Rough figures, taken from calculations and perturbed at random.

The approximate r2SCAN data give the lowest energy found at a separation of 3.61 Å relative to the nearest-neighbor pair (charge state -1) for the F_{O}–Zn_{Sn} center in cassiterite (tin dioxide) as 0.5 eV.
For a system consisting of Be on Al's site next to Li on Al's site in wurtzite AlN (P63mc), the approximate r2SCAN lowest energy found at a separation of 4.37 Å relative to the nearest-neighbor pair (charge state -3) is -0.37 eV.
Within approximate r2SCAN, the lowest energy found at a separation of 5.45 Å relative to the nearest-neighbor pair (charge state 0) for the Al_{Si}–P_{Si} center in diamond cubic silicon comes to 0.6 eV.
With approximate r2SCAN, the lowest energy found at a separation of 3.74 Å relative to the nearest-neighbor pair (charge state +1) for the O_{N}–Sc_{Ga} center in wurtzite gallium nitride (P6₃mc) is about 0.50 eV.
This section concerns the Cl_{O}–Ga_{Al} center in α-alumina (R-3c), whose lowest energy found at a separation of 4.33 Å relative to the nearest-neighbor pair (charge state +1) in approximate r2SCAN is about 0.1 eV.
When the Be_{Ga}–O_{N} center in wurtzite gallium nitride is treated with approximate r2SCAN, the lowest energy found at a separation of 3.73 Å relative to the nearest-neighbor pair (charge state 0) is about 0.6 eV.
For the Al_{Si}–O_{N} center in beta-silicon nitride (P6₃/m), the lowest energy found at a separation of 3.91 Å relative to the nearest-neighbor pair (charge state 0) at the approximate r2SCAN level of theory is 0.86 eV.
In this work, the lowest energy found at a separation of 4.34 Å relative to the nearest-neighbor pair (charge state 0) for the F_{O}–N_{O} center in cubic scandium oxide (Ia-3) at the approximate r2SCAN level is about 0.23 eV.
Approximate r2SCAN lowest energy found at a separation of 4.54 Å relative to the nearest-neighbor pair (charge state +1) for B on Ga's site next to S on N's site in wurtzite GaN (P63mc): about 0.57 eV.
The approximate r2SCAN lowest energy found at a separation of 3.53 Å relative to the nearest-neighbor pair (charge state +1) for F on O's site next to In on Ga's site in beta-Ga2O3 (C2/m) is 0.1 eV.
Density functional theory with approximate r2SCAN puts the lowest energy found at a separation of 4.49 Å relative to the nearest-neighbor pair (charge state -2) for the La_{Hf}–N_{O} center in monoclinic hafnium oxide at about -0.06 eV.
For reference, the approximate r2SCAN lowest energy found at a separation of 4.33 Å relative to the nearest-neighbor pair (charge state +1) for Mg on Al's site next to a vacancy of O in α-Al2O3 (R-3c) is about 0.5 eV.
The short answer is that the approximate r2SCAN lowest energy found at a separation of 4.49 Å relative to the nearest-neighbor pair (charge state +1) for the Ge_{Ga}–S_{O} center in beta-gallium oxide is about -0.17 eV.
In approximate r2SCAN, the lowest energy found at a separation of 3.98 Å relative to the nearest-neighbor pair (charge state 0) associated with the F_{S}–Ta_{Mo} center in molybdenite (molybdenum disulfide) (P6₃/mmc) is about 0.5 eV.
The short answer is that the approximate r2SCAN lowest energy found at a separation of 3.74 Å relative to the nearest-neighbor pair (charge state +1) for the Ge_{Ga}–P_{N} center in wurtzite gallium nitride (P6₃mc) is 0.06 eV.
Property: lowest energy found at a separation of 4.47 Å relative to the nearest-neighbor pair (charge state -2); system: Al on Zr's site next to N on O's site in monoclinic ZrO2 (P21/c); approximate r2SCAN value: about -0.14 eV.
Checked the approximate r2SCAN lowest energy found at a separation of 4.55 Å relative to the nearest-neighbor pair (charge state 0) for the Ge_{In}–N_{O} center in bixbyite indium oxide and got 0.2 eV.
